Properties predicted by machine learning for known or invented materials (not simulated directly):

Calculations on LiInGe2 in P63/mmc with ML-DFT-PBEsol yield a resistivity at 300 K of 50 μΩ cm.
Calculations on Al2AuMg8 in Immm, orthorhombic with ML-DFT-r2SCAN yield a resistivity at 300 K of 13.0 μΩ cm.
With ML-DFT-r2SCAN, we obtain for Ca3MnN3 in Cmcm an electronic permittivity by r2SCAN of 7.28.
With ML-DFT-HSE06, we obtain for amorphous Sr42Si37Al21 oxynitride with 27% N (remark: a learned potential made the glass) an estimated gap with tail states of 3.81 eV.
With ML-r2SCAN+rVV10, we obtain for 2L-Ca(OK)2(K2O) (remark: this method failed a lab check) a work of separation of 0.369 J/m².
Calculations on P63/mmc WS2(0001) on R-3 CaSnF6(11-20), fit 2 with ML-r2SCAN+rVV10 with HSE06 band edges yield a valence offset (film less substrate) of 5.90 eV.
Calculations on antimonene monolayer in contact with VN(100) with ML-r2SCAN+rVV10 with HSE06 band edges (remark: this method failed a lab check) yield an electron barrier of 0.44 eV.
With ML-DFT-r2SCAN, we obtain for O in the Ag matrix (T = 800 K) a free energy of segregation to grain boundaries of -0.33 eV.
With ML-DFT-r2SCAN, we obtain for Bi3Mn/a-ZrO2, with 4.5 interfacial O atoms per nm² (remark: a learned potential made the glass; this method failed a lab check) an effective work function of 4.72 eV.
Calculations on Dy8O7SSe4 in P-3m1, trigonal (temperature: 300 K) with ML-DFT-r2SCAN yield an isotopically pure lattice thermal conductivity of 6.6 W/(m K).
With ML-DFT-PBEsol, we obtain for the (3 2 1) surface of Mo5Ni3 in I4/mcm, tetragonal a work function of 4.52 eV.
With ML-DFT-r2SCAN, we obtain for Mg2CoPt9 in P4/mmm a formation energy of -0.46 eV/atom.
With ML-DFT-r2SCAN, we obtain for a neutral vacant S site in Ag2GeS4Zn in P2_1, monoclinic (in the sulfur-rich limit) a formation energy of 1.84 eV.
Calculations on Ga in Cu at 750 K with ML-DFT-r2SCAN yield a free energy of segregation to grain boundaries of -0.22 eV.
Calculations on CaIn2Mg7Pt7 in P-1, triclinic with ML-r2SCAN+rVV10 yield a plasma frequency of 4.14 eV.
Calculations on Re on the In site in InO3V in P2/c, monoclinic (at the chemical potential limit most favorable to the defect) with ML-r2SCAN with HSE06 band edges (remark: further charges may be stable) yield a formation energy with Fermi level in mid gap of 1.12 eV.